Output of a DFT surrogate for materials that may not exist:

[ML-r²SCAN] ZnBe3Te4 (space group P-43m, No. 215), Be_Zn + Zn_Be antisite pair, charge: 0: formation energy of a close antisite pair = -0.03 eV
[ML-HSE06+SOC] InAs/Al0.9375In0.0625Sb interface on InAs(110) (remark: this method failed a lab check): band offset CBM(In0.0625Al0.9375Sb) − CBM(InAs) = 1.31 eV
[ML-r2SCAN+rVV10] Cr(110) deposited on rock salt-type NaCl(001) (remark: this method failed a lab check): work of separation W_sep = 0.45 J m-2
[an ML model of the study of adsorption in HSE06+D4 (starting from r2SCAN+rVV10's structures)] RbGeS2(101) (space group Pnma, No. 62): adsorption energy ΔE_O calculated with HSE06+D4 = 1.83 eV
[ML-r²SCAN] Na5Tb4Ge4O16F (space group I-4, No. 82): hole effective mass mh* = 10.7 m0
[ML-r2SCAN+rVV10] Mg4Te3Se (space group I-42m): predicted band gap = 2.92 eV
[ML-r²SCAN] bismuth in silver at 650 K: ΔG_seg (bulk → GB) = -0.32 eV
[ML-r2SCAN+rVV10] Cr(110) deposited on CuAl2-type Ni2B(112) (remark: this method failed a lab check): work of separation W_sep = 4.43 J m-2